ML-r2SCAN gives SrHf2Ag3Pd (space group C222_1, No. 20) a crystal binding energy relative to isolated atoms of 4.08 eV/atom.
ML-r2SCAN predicts that BaAlSiO4F (space group P2_1/c, No. 14) has a crystal binding energy relative to isolated atoms of 6.25 eV/atom.
ML-r2SCAN gives ordered Re3Si0.5Ge1.5 (space group P4/mmm, No. 123) a crystal binding energy relative to isolated atoms of 6.17 eV/atom.
ML-r2SCAN+rVV10 gives SnW17Se36 (space group P-6m2, No. 187) a crystal binding energy relative to isolated atoms of 5.10 eV/atom.
ML-r2SCAN predicts that La2Pt4Sn3Ca (space group P-4m2, No. 115) has a crystal binding energy relative to isolated atoms of 5.25 eV/atom.
ML-r2SCAN predicts that CsPd2Sb (space group P6_3/mmc, No. 194) has a crystal binding energy relative to isolated atoms of 3.30 eV/atom.
ML-r2SCAN+rVV10 gives BaRu2Br3F9 (space group P1, No. 1) a crystal binding energy relative to isolated atoms of 3.88 eV/atom.
ML-r2SCAN predicts that Hf8B5AsAl4 (space group P6_3/mmc, No. 194) has a crystal binding energy relative to isolated atoms of 6.25 eV/atom.
ML-r2SCAN+rVV10 gives LiGeBO4 (space group I-4, No. 82) a crystal binding energy relative to isolated atoms of 5.62 eV/atom.
ML-r2SCAN predicts that BaGa9Zn4 (space group I4/mcm) has a crystal binding energy relative to isolated atoms of 2.51 eV/atom.
ML-r2SCAN gives Al24SnSi23O72 (space group P312) a crystal binding energy relative to isolated atoms of 6.31 eV/atom.
ML-r2SCAN predicts that NaThF5 (space group I4_1/a, No. 88) has a crystal binding energy relative to isolated atoms of 5.65 eV/atom.
ML-r2SCAN+rVV10 gives Y3SbS2 (space group P-3m1, No. 164) a crystal binding energy relative to isolated atoms of 5.63 eV/atom.
ML-r2SCAN predicts that LaSc3Zn4 (space group P4/mmm, No. 123) has a crystal binding energy relative to isolated atoms of 3.06 eV/atom.
ML-r2SCAN gives Hf3ZrMn8MoIr5 (space group P1) a crystal binding energy relative to isolated atoms of 5.64 eV/atom.
ML-r2SCAN predicts that ordered Al1.5Ga0.5Ag (space group P-3m1, No. 164) has a crystal binding energy relative to isolated atoms of 3.20 eV/atom.